Calculated results with some random noise added

A complex of aluminum on the silicon site and interstitial oxygen in β-Si3N4 was studied in approximate HSE06, where its ε(0/-1) above the valence band maximum equals 0.53 eV.
Ca on the Y site paired with N substituting for O in bixbyite Y2O3 was studied in approximate HSE06 (remark: the host may rearrange around Ca_Y–N_O(+5); Ca_Y–N_O(+5) may not be converged; the host may rearrange around Ca_Y(+1)), where its fixed-charge binding energy (q = +5) equals 0.87 eV.
Within approximate HSE06, Sc on Hf's site next to W on Hf's site in monoclinic HfO2 is found to have a binding energy (positive if they attract) (Sc_Hf(-1) + W_Hf(+1) → Sc_Hf–W_Hf(0)) of 0.39 eV.
Within approximate r2SCAN, Si_Al bound to a nearest-neighbour Al vacancy carrying total charge -2 in Al2O3 in C2/m (θ-phase) is found to have an energy barrier for diffusion (excluding formation) (along [0 1 0]) of 3.21 eV.
Al on Si's site next to S on Si's site in diamond cubic Si in Fd-3m was studied in approximate HSE06 (remark: at or just beyond a band edge in HSE06), where its (0/-1) level measured from the valence band maximum equals 1.05 eV.
Within approximate HSE06, aluminum at a hafnium site paired with tungsten substituting for hafnium in HfZrO4 in Pc (an ordered alloy) is found to have a -1/-2 level, VBM-referenced of 4.62 eV.
A complex of Al in place of one Si atom and Mg replacing a Si atom in α-quartz SiO2 was studied in approximate HSE06 (remark: the host may rearrange around Al_Si–Mg_Si(+2); the host may rearrange around Mg_Si(+1); a lower state of Mg_Si(+1) may be missing), where its binding energy (positive if they attract) (Al_Si(+1) + Mg_Si(+1) → Al_Si–Mg_Si(+2)) equals 1.69 eV.
Mobile interstitial In, q = +3 in Ga2O3 in C2/m (β-phase) was studied in approximate HSE06 (remark: In r2SCAN a form with the displaced host atom further from the guest, or the host further rearranged, lies up to 0.2 eV below the lowest compact form), where its rate-limiting migration barrier (along [0 1 0]) equals 1.19 eV.
Within approximate HSE06, Ta on Zr's site next to a vacancy of O in monoclinic ZrO2 is found to have a transition level above valence band (+1/0) of 4.19 eV.
Na on Mg's site next to Sc on Mg's site in B1 MgO was studied in approximate HSE06 (remark: at or just beyond a band edge in HSE06), where its position of the 0/-1 level above the VBM equals 6.62 eV.
Nitrogen in place of one oxygen atom paired with a H_i interstitial in zircon-type HfSiO4 was studied in approximate HSE06 (remark: N_O–H_i(+6) may not be converged; the host may rearrange around N_O–H_i(+6); N_O(+5) may not be converged; the host may rearrange around N_O(+5)), where its binding energy (positive if they attract) (Fermi level at the valence band's top) equals -1.27 eV.
Within approximate HSE06, S on N's site next to Ti on Al's site in w-AlN is found to have an energy of the +1/0 transition above the valence band top of 4.08 eV.
Within approximate HSE06, the +2 state of Mn in interstitial configuration in wurtzite ZnO (unpaired electrons: 5) is found to have a migration barrier (in all three dimensions) of 0.61 eV.
Within approximate HSE06, Mg at a B site beside B replacing a N atom in bulk hexagonal BN (remark: B_N–Mg_B(-3) has rearranged away from the named sites; B_N–Mg_B(-3) may not be converged) is found to have a binding energy associated with B_N(-2) + Mg_B(-1) → B_N–Mg_B(-3) of 0.11 eV.
A complex of O occupying one C site and C at a site normally held by Si at nearest-neighbour separation in 4H-SiC was studied in approximate HSE06, where its transition level above valence band (+2/+1) equals 1.39 eV.
The V_N-V_Si pair in orthorhombic Si2N2O was studied in approximate HSE06 (remark: v_N–v_Si(-1) can rearrange into a lower defect; v_N–v_Si(-2) can rearrange into a lower defect; v_N–v_Si can rearrange into a lower defect), where its ε(-1/-2) measured down from the conduction band edge equals 3.46 eV.
Within approximate HSE06, a complex of a Ga atom occupying a Ge site and an O atom at an interstitial site in α-Ge is found to have a binding energy, neutral complex from neutral partners of 0.09 eV.